Machine-learned estimates follow: all values approximate what the named method would give, and none is a calculation or measurement. Some random noise has been added.

The pairing energy (neutral pair from neutral constituents, positive = bound) obtained with ML-predicted HSE06 for the Sb<sub>Ge</sub>–Ag<sub>i</sub> complex in germanium (Ge) is 0.5 eV.
The entry for a zirconium–gold defect pair (Zrᵢ–Au_{Si}) in Si-I records the ML-predicted HSE06 association energy for neutral pair from neutral constituents (isolated defects minus complex) as about 1.84 eV.
With ML-predicted HSE06, the pairing energy for neutral defects (positive = bound) for substitutional Au paired with substitutional Sr (Au_Si–Sr_Si) in diamond cubic silicon is about 1.82 eV.
We consider a pair made of a substitutional aluminum atom and an interstitial sulfur atom in diamond-cubic germanium, for which the ML-predicted HSE06 binding energy (positive if they attract) (between neutral defects) is 1.0 eV.
Checked the ML-predicted HSE06 total association energy (energy released when the vacancy and all dopants come together, all species neutral) for the Be2GaV complex in Ge and got about 2.0 eV.
Estimated binding energy of the added interstitial for S at an interstitial site bound to a cluster of two P substituted next to a vacancy in Ge (germanium) (remark: all defects neutral) (ML-predicted HSE06): about 2.3 eV.
The ML-predicted HSE06 data give the interstitial trapping energy for an extra Cr atom between lattice sites added to a monovacancy with three N substituted in its first shell in diamond cubic Si (Fd-3m) (remark: all defects neutral) as 1.0 eV.
With ML-predicted HSE06, the Eb for neutral defects (isolated defects minus complex) for Co on Si's site next to interstitial W in diamond cubic Si (Fd-3m) is 2.5 eV.
The ML-predicted HSE06 number for the binding energy (positive if they attract) (between neutral defects) of strontium at the silicon position paired with interstitial vanadium in zinc-blende Si0.5Ge0.5 (long-range-ordered alloy) is 2.39 eV.
With ML-predicted HSE06, the capture energy (drop in energy on adding one neutral interstitial to the neutral cluster) for Fe at an interstitial site held at a dopant-vacancy complex of composition Ga2V in diamond-cubic Ge (Fd-3m) is 3.0 eV.
ML-predicted HSE06 stepwise interstitial binding energy for interstitial O attached to a vacancy decorated with two Al on adjacent substitutional sites in diamond cubic silicon (#227) (remark: all defects neutral): 2.6 eV.
Note on a Ta–Sn defect pair (Ta_i–Sn_Si) in Si-I: binding energy (positive if they attract) (between neutral defects) with ML-predicted HSE06 is 0.6 eV.
Here the sequential binding energy (energy with which the preformed neutral cluster holds one further neutral interstitial) for Ge containing the Ta interstitial attached to a vacant site bordered by one B in substitutional positions is given by ML-predicted HSE06 as 4.2 eV.
ML-predicted HSE06 E_bind (neutral defects, energy released on pairing) for a defect pair of a Ni-for-Ge substitution and a Se-for-Si substitution (Ni_Ge–Se_Si) in zinc-blende Si0.5Ge0.5 (ordered arrangement of the alloy atoms): about 2.3 eV.
The short answer is that the ML-predicted HSE06 trapping energy (energy released when the neutral cluster binds one more neutral interstitial) for the SiV cluster in germanium after capturing the Au interstitial is 5.25 eV.
